Al6Nb5Ta (Immm, no. 71) by ML-DFT (r2SCAN) -> ΔE_f -0.33 eV atom⁻¹
HfNi3O5 (P2_1/c, no. 14) by ML-r2SCAN+U (remark: without LO-TO splitting) -> maximum zone-center phonon frequency (no LO-TO splitting) 689 cm⁻¹
AgCuPt4ScZr (P-6m2, no. 187) by ML-DFT (r2SCAN) -> ΔE_f -0.82 eV atom⁻¹
Cd2InLiSe4 (I-42m, no. 121) by ML-hybrid DFT (HSE06) -> ΔE_f -0.88 eV atom⁻¹
AlCo3Fe4 (P4/mbm, no. 127), (110) surface by an ML model of the study of adsorption in HSE06+D4 (starting from r2SCAN's structures) -> energy change on hydrogen adsorption using the HSE06 hybrid functional with Grimme's D4 dispersion -0.84 eV
a-Ge13As8S68Sb11 by ML-r2SCAN with HSE06's shift (remark: a learned potential made the glass; this method failed a lab check) -> estimated Tauc band gap 2.16 eV
LaScO3/YGaO3 heterojunction, pseudomorphic on GdScO3(001) by an ML model of a dielectric-dependent hybrid + SOC (remark: this method failed a lab check) -> barrier height for holes going from LaScO3 to YGaO3 0.10 eV
Ba(N3)2 (barium azide) (P2_1/m, no. 11), C-for-N substitution by ML-DD-RSH-CAM (remark: further charges may be stable) -> (0/-) thermodynamic transition level above the valence band edge 2.93 eV
Ba8SiAg8Ge (P42/n) by ML-DFT (r2SCAN) -> estimated VBM–CBM gap 0.00 eV
BaLa2O4 (Fd-3m) by ML-DFT (r2SCAN) (remark: without LO-TO splitting) -> maximum zone-center phonon frequency (no LO-TO splitting) 496 cm⁻¹
Cu2MgSr2 (C2/m, no. 12) by ML-DFT (r2SCAN) -> plasma energy ħω_p 3.43 eV
CeMg2Sn2 (P4/nmm, no. 129), (101) surface by an ML model of the study of adsorption in HSE06 (starting from r2SCAN's structures) -> adsorption energy E_ads of S at the HSE06 level -2.14 eV